Output of a DFT surrogate (not first-principles results)

ordered Mg3Sb0.5As1.5 in Ia-3, migration of the Sb interstitial, ion charge: 3, path: the easiest
functional: ML-HSE06 on a learned potential's paths
diffusion energy barrier: 0.76 eV

NbON (niobium(V) oxynitride) in P2_1/c, N and O on each other's sites, charge: 0
functional: ML-r2SCAN
energy cost of swapping two nearby atoms: 0.65 eV

N solute in Pt at 850 K
functional: ML-r2SCAN
free energy of solute segregation to grain boundaries: -0.32 eV

Ag3LiS3Se9Ta4 in I-4, Li_Ta center
functional: ML-r²SCAN with HSE06 band edges
remark: further charges may be stable
acceptor ionization energy (0/−): 0.67 eV

a-Si0.57Mg0.33Ti0.1O1.67
functional: ML-r2SCAN
remark: a learned potential made the glass
formation energy per atom: -2.94 eV/atom

O7Re2Tc in I-4m2
functional: ML-r2SCAN
remark: without LO-TO splitting
highest phonon wavenumber at q = 0 (without LO–TO splitting): 839 cm^-1

La8Sn3N12O2 in Pbca, at 300 K
functional: ML-r2SCAN
lattice thermal conductivity κ_pure of isotopically pure material: 1.70 W/mK

As2P3 in Cmce
functional: ML-r²SCAN+D4
B_0: 22.6 GPa